Estimates, from a fitted model

// the Cr-Pd compound Cr0.89Pd0.11: ML-estimated Young's modulus E is 300 GPa